Estimates for ideal, clean interfaces

ML-estimated r2SCAN+rVV10 run on Pbam Bi2Al4O9(001) on I4/mmm KrF2(101) finished: work of separation = 0.24 J/m²
ML-estimated r2SCAN+rVV10 run on hexagonal Ti2AlC(0001) on top of cubic VH2(110) finished: work of separation = 3.77 J/m²
ML-estimated r2SCAN+rVV10 run on monoclinic Nb2Se3(10-1) on top of cubic AlSb(110) (remark: this method failed a lab check: work of separation) finished: work of separation = 0.28 J/m²
ML-estimated r2SCAN+rVV10 run on cubic CaS(100) on top of orthorhombic SrCaSi(001) finished: work of separation = 0.69 J/m²
ML-estimated r2SCAN+rVV10 run on I4/mcm Fe2B(101) on P-421m BaS3(100) (remark: this method failed a lab check: work of separation) finished: work of separation = 1.86 J/m²
ML-estimated r2SCAN+rVV10 run on cubic AlP(110) on top of cubic KMgF3(100) finished: work of separation = 0.61 J/m²
ML-estimated r2SCAN+rVV10 run on B32 LiGa(111) on top of monoclinic MoO2(10-1) finished: work of separation = 1.45 J/m²
ML-estimated r2SCAN+rVV10 run on MAX-phase V2GaC(0001) on top of β-BaCu4S3(010) (remark: this method failed a lab check: work of separation) finished: work of separation = 2.49 J/m²
ML-estimated r2SCAN+rVV10 run on face-centered cubic Pb(111) on top of orthorhombic V3B4(112) finished: work of separation = 1.88 J/m²
ML-estimated r2SCAN+rVV10 run on tetragonal Ba2CaWO6(110) on top of cubic BaSnO3(100) finished: work of separation = 2.98 J/m²
ML-estimated r2SCAN+rVV10 run on cubic PbSe(100) on top of tetragonal PtS(001) finished: work of separation = 0.32 J/m²
ML-estimated r2SCAN+rVV10 run on orthorhombic perovskite LaCrO3(100) on top of cubic perovskite SrMnO3(110) finished: work of separation = 2.97 J/m²
ML-estimated r2SCAN+rVV10 run on hexagonal Hf2S(10-12) on top of face-centered cubic Au(110) finished: work of separation = 3.78 J/m²
ML-estimated r2SCAN+rVV10 run on hexagonal Hf(10-11) on top of bcc Cs(110) finished: work of separation = 0.75 J/m²
ML-estimated r2SCAN+rVV10 run on R-3c LaAlO3(10-14) on P21/c Sr2B2O5(001) finished: work of separation = 1.41 J/m²
ML-estimated r2SCAN+rVV10 run on body-centered cubic Li(100) on top of cubic ScPd3(100) finished: work of separation = 2.71 J/m²